## copper scandium gallium oxide (CuSc₂GaO₆) [C2/m]
ML-r2SCAN+U results
remark: without LO-TO splitting
maximum zone-center phonon frequency (no LO-TO splitting): 681 cm-1

## scandium silver mercury phosphide (ScAgHgP₂) [P3m1]
ML-r²SCAN results
remark: without LO-TO splitting
maximum zone-center phonon frequency (no LO-TO splitting): 315 cm-1

## KSbSO₄F₂ [R3m]
ML-r²SCAN results
remark: without LO-TO splitting
maximum zone-center phonon frequency (no LO-TO splitting): 1151 cm-1

## Ag₂Se₂O₇ [P2₁/c]
ML-r²SCAN results
remark: without LO-TO splitting
maximum zone-center phonon frequency (no LO-TO splitting): 915 cm-1

## calcium magnesium iron hydride (CaMg₂FeH₈) [P-3m1]
ML-r²SCAN results
remark: without LO-TO splitting
maximum zone-center phonon frequency (no LO-TO splitting): 1886 cm-1

## barium zinc gallium arsenide (Ba₆Zn₃Ga₂As₈) [I222]
ML-r2SCAN+rVV10 results
remark: without LO-TO splitting
maximum zone-center phonon frequency (no LO-TO splitting): 236 cm-1

## Y2MgVSe6 [P21/c]
ML-r2SCAN+U results
remark: without LO-TO splitting
maximum zone-center phonon frequency (no LO-TO splitting): 280 cm-1

## Zr₃O₇ [P2₁/c]
ML-HSE results
remark: without LO-TO splitting
maximum zone-center phonon frequency (no LO-TO splitting): 929 cm-1